Estimates, from a fitted model

The ML-estimated dielectric constant of HfH$_7$PO is 8.9.
ML-estimated direct bandgap of CoGdO$_3$ at 300 K: 2.44 eV
As discussed, the ML-estimated Debye temperature of Mg$_2$Cu$_2$Sr is 260 kelvins.
It is known that Sb$_2$Te$_{1.2}$O$_{1.8}$ has an ML-estimated work function of 4.32 electronvolts.